Estimates, from a fitted model

For each compound: ML-estimated bandgap [eV]; ML-estimated Debye temperature θ_D [K]; ML-estimated enthalpy of formation [eV/atom]; ML-estimated bulk modulus [GPa]
S0.9O0.1 = 2.7 190 -0.16 9.5
Sr2As = 0.40 232 -1.04 39.0
AlO6SbSr2 = 4.4 591 -2.91 178
Rb3PrCl5.98S0.02 (Fm-3m) = 6.1 160 -2.40 16.1
HfO1.37Se0.63 = 3.1 358 -3.16 158
CaBa2SO6 (Fm-3m) = 5.0 447 -2.77 117
Zn0.6Be2.4P2S8 = 3.3 350 -0.75 38.8
BaNiBi2O5 = 2.0 250 -1.68 65
NdSb2O4F = 2.8 321 -2.46 74
Pr0.25Sm0.75O2 = 4.1 403 -3.39 155
Sb2S0.48Se2.52 = 1.2 180 -0.26 29.7
Sc0.94Sb0.06TlSe2 = 0.9 205 -1.31 45.6
MgBaGeSe4 = 2.5 204 -1.28 30.2
CsAgGeS4 = 2.5 172 -0.66 19.0
CaNa3B5O10 = 4.5 473 -2.67 48.9
Zn0.5In2.25Ag0.25Te3.6S0.4 = 1.0 172 -0.45 31.7
As0.05N1.95 = 6.6 120 0.30 3.75
BiTe0.8S0.2Cl = 0.80 151 -0.59 29.2
Bi2SBr2O11 = 3.9 238 -0.67 42.0
TiTeWO7 = 3.3 335 -2.15 55
TaYSe3S (P-1) = 0.9 210 -1.41 42.9
IrWO4 = 1.2 396 -1.56 262
CuYNaSe3 = 1.5 215 -1.36 41.6
Ba6Pb7S20 = 1.7 197 -1.09 36.3
K2Ti0.04V0.96AgO4 = 2.7 253 -1.96 40.3
Sr0.6Sb0.4 = 1.2 198 -1.14 34.6
BaLi2FeN2 = 1.0 350 -0.62 63
SrSiP2 = 1.9 330 -0.85 61
Co2Ca2O7 = 0.79 476 -1.82 119
Tb9CsMg4Se18 = 2.1 211 -1.94 52
Tl0.03Rb0.97SbO2 = 2.8 200 -1.64 25.9
LaNdO3 = 5.1 381 -3.74 132